ML-r2SCAN meta-GGA predicts that glassy 38.9In2O3–61.1GeO2 (mol%) (remark: a learned potential made the glass) has a static dielectric constant ε_0 of 12.6. ML-r2SCAN meta-GGA predicts that amorphous Y87Nb13 oxide (remark: a learned potential made the glass) has a static dielectric constant ε_0 of 19.9. ML-r2SCAN meta-GGA predicts that amorphous Ge50Al37Si13 oxynitride with 50% N (remark: a learned potential made the glass) has a static dielectric constant ε_0 of 9.9. ML-r2SCAN meta-GGA predicts that amorphous Mg90Cu10 oxide (remark: a learned potential made the glass) has a static dielectric constant ε_0 of 10.3.